Machine-learning estimates for known or invented materials (not calculations).

Within ML-HSE06 with spin–orbit coupling, the In0.6875Al0.25Ga0.0625As/Al0.75Ga0.25As0.5625Sb0.4375 heterojunction on InAs(001) (remark: this method failed a lab check) is found to have a band offset VBM(In0.6875Al0.25Ga0.0625As) − VBM(Al0.75Ga0.25As0.5625Sb0.4375) of -0.16 eV.

Within ML-r2SCAN with HSE06 band edges, interstitial Ag in CuSCN (R3m) (in the growth that favours it most) (remark: further charges may be stable) is found to have a defect formation energy at mid-gap of 1.99 eV.

the Pt3Si/indium arsenide (001) interface was studied in ML-DFT (r2SCAN), where its energy per unit interface area equals 0.56 J/m2.

Within ML-r2SCAN with HSE06 band edges, I incorporated on the Se sublattice in cubic calcium monoselenide (CaSe) (F-43m) (remark: further charges may be stable) is found to have a (0/-) defect level above the top of the valence band of 3.85 eV.

Within ML-r2SCAN+rVV10 with HSE06 band edges, the cubic gallium nitride (110)/tetragonal AgIn5Se8(001) interface is found to have a band offset VBM(GaN) − VBM(AgIn5Se8) of -0.23 eV.

The (010) surface of Cs2InSiTe2Bi2 (Fmm2) was studied in ML-r2SCAN+rVV10, where its surface energy per unit area equals 0.25 J/m2.

Within ML-DD-RSH-CAM, N on S's site in BaCu2GeS4 (P3121) (remark: further charges may be stable) is found to have a (0/-) defect level above the top of the valence band of 1.46 eV.

Within ML-DFT (r2SCAN), trigonal Mn2HfZn3O9 (P-3m1) (remark: without LO-TO splitting) is found to have a highest Γ-point phonon frequency of 773 cm⁻¹.